Surrogate-model predictions

A Cr atom at an interstitial site next to interstitial Fe in diamond cubic Si (space group Fd-3m) was studied in ML-HSE06, where its binding energy (positive if they attract) (Cr_i(+1) + Fe_i(+1) → Cr_i–Fe_i(+2)) equals 0.14 eV.

One O atom in place of a host La atom directly beside Cl on the O sublattice in hexagonal La2O3 was studied in estimated HSE06, where its pair binding energy at total charge +5 equals 0.83 eV.